non-crystalline Al2O3-Ta2O5-P2O5-SiO2 (molar ratio 33.3:25.4:16.7:24.6) by ML-r²SCAN+rVV10 (remark: a learned potential made the glass) => formation energy relative to the pure elements -2.95 eV atom⁻¹